At the ML-r2SCAN+rVV10 shifted to the HSE06 gap level, Li4Hf2Br3Cl9 (#162) shows a predicted onset–gap separation (E_onset − E_gap) of 0.136 eV.
At the ML-r2SCAN+rVV10 shifted to the HSE06 gap level, CsNa2Ag3Bi2 (R-3m) shows a predicted onset–gap separation (E_onset − E_gap) of 0.130 eV.
At the ML-r2SCAN+rVV10 shifted to the HSE06 gap level, Cs2KScBr6 (#225) shows a predicted onset–gap separation (E_onset − E_gap) of 0.090 eV.
At the ML-r2SCAN shifted to the HSE06 gap level, BaMn2AsP (#107) shows a predicted onset–gap separation (E_onset − E_gap) of 0.160 eV.